Estimated by a model fitted to DFT

surrogate r2SCAN+rVV10 predicts that Pm-3m NdZn(110) on Fm-3m Cu(100) has a work of separation of 2.6 J m⁻².

surrogate r2SCAN+rVV10 predicts that a TiAl3(101)/Mn2Au(001) junction has a work of separation of 3.3 J m⁻².

surrogate r2SCAN+rVV10 gives a ScGe2(021)/Ti5Si3(10-11) junction a work of separation of 2.9 J m⁻².

surrogate r2SCAN+rVV10 predicts that a ScAl3(110)/AuSn(10-11) junction has a work of separation of 2.4 J m⁻².

surrogate r2SCAN+rVV10 gives a ZrSi(010)/SrTiO3(100) junction (remark: this method failed a lab check: work of separation) a work of separation of 1.9 J m⁻².

surrogate r2SCAN+rVV10 predicts that Pm-3m HoMg(100) on P-6m2 MoC(10-11) has a work of separation of 3.5 J m⁻².

surrogate r2SCAN+rVV10 predicts that a CoB(001)/cubic HfO2(111) junction (remark: this method failed a lab check: work of separation) has a work of separation of 1.5 J m⁻².

surrogate r2SCAN+rVV10 predicts that a NbPd3(001)/FeB(110) junction has a work of separation of 4.1 J m⁻².

surrogate r2SCAN+rVV10 gives a LaSe(100)/Ti2O3(0001) junction a work of separation of 1.6 J m⁻².

surrogate r2SCAN+rVV10 predicts that P6/mmm HfB2(11-20) on Pnma PtSi(101) has a work of separation of 3.8 J m⁻².

surrogate r2SCAN+rVV10 predicts that Fm-3m HfN(100) on P3121 Te(10-10) (remark: this method failed a lab check: work of separation) has a work of separation of 1.6 J m⁻².

surrogate r2SCAN+rVV10 predicts that a TiO(20-1)/BaO(100) junction (remark: this method failed a lab check: work of separation) has a work of separation of 1.4 J m⁻².

surrogate r2SCAN+rVV10 predicts that a HfRu(110)/cubic TaN(100) junction has a work of separation of 3.6 J m⁻².

surrogate r2SCAN+rVV10 gives a LiO(10-12)/CdTe(100) junction a work of separation of 1 J m⁻².

surrogate r2SCAN+rVV10 gives a V2AlC(10-10)/Hf(10-10) junction a work of separation of 3.3 J m⁻².

surrogate r2SCAN+rVV10 gives a CuTe(001)/Na(100) junction a work of separation of 1 J m⁻².

surrogate r2SCAN+rVV10 gives a PdSi(011)/ThRh3(110) junction a work of separation of 4.3 J m⁻².

surrogate r2SCAN+rVV10 predicts that a NbO(100)/HgIn(10-14) junction has a work of separation of 2.4 J m⁻².

surrogate r2SCAN+rVV10 predicts that a trigonal SiO2(10-11)/Ba2OTe(001) junction has a work of separation of 1.3 J m⁻².

surrogate r2SCAN+rVV10 gives a Zr3Al3C5(0001)/ZnO(0001)B junction (remark: this method failed a lab check: work of separation) a work of separation of 4.3 J m⁻².

surrogate r2SCAN+rVV10 predicts that a GeSe(100)/Ho2O2Se(01-11) junction has a work of separation of 0.5 J m⁻².

surrogate r2SCAN+rVV10 predicts that a ZrH2(101)/NbAs(001) junction has a work of separation of 3.2 J m⁻².

surrogate r2SCAN+rVV10 predicts that P63/mmc ScTe(10-10) on R-3m RbTbSe2(11-20) (remark: this method failed a lab check: work of separation) has a work of separation of 0.5 J m⁻².

surrogate r2SCAN+rVV10 predicts that a Cd(0001)/BaMg2Bi2(0001) junction (remark: this method failed a lab check: work of separation) has a work of separation of 0.8 J m⁻².